# Values estimated by a neural network (not calculations)

Ba₄Ni₄Ge₉Sb₃ (space group I4mm, no. 107); ML-r2SCAN (remark: without LO-TO splitting); top zone-centre optical mode 246 cm-1
BaPd₂ (space group Fd3̄m, no. 227); ML-r2SCAN (remark: without LO-TO splitting); top zone-centre optical mode 176 cm-1
LiMgCoF₆ (space group C2/c, no. 15); ML-r2SCAN (remark: without LO-TO splitting); top zone-centre optical mode 587 cm-1
Ba₃Mo₂N₆ (space group Imm2, no. 44); ML-r2SCAN (remark: without LO-TO splitting); top zone-centre optical mode 902 cm-1